Estimates, from a fitted model

IIRC the ML-estimated thermal conductivity k of O8Rb2Te2Zr is around 1.83 W/(m K). IIRC the ML-estimated thermal conductivity k of Zr1.12Rh0.49Ir0.49Sb0.9 is around 8.4 W/(m K). IIRC the ML-estimated thermal conductivity k of Co0.5Sn0.5F2 is around 2.05 W/(m K). IIRC the ML-estimated thermal conductivity k of GeS5 is around 2.48 W/(m K). IIRC the ML-estimated thermal conductivity k of Ir3S8 is around 10.2 W/(m K). IIRC the ML-estimated thermal conductivity k of Mg2Ge0.73Si0.27 is around 3.83 W/(m K). IIRC the ML-estimated thermal conductivity k of CuCrSCl2 (Cmcm) is around 1.98 W/(m K). IIRC the ML-estimated thermal conductivity k of LiCoSe2 is around 7.1 W/(m K). IIRC the ML-estimated thermal conductivity k of Ga0.97Yb0.03BO3 is around 13.9 W/(m K). IIRC the ML-estimated thermal conductivity k of Au2Se is around 4.09 W/(m K). IIRC the ML-estimated thermal conductivity k of Li2CoH4(SeO5)2 is around 2.78 W/(m K).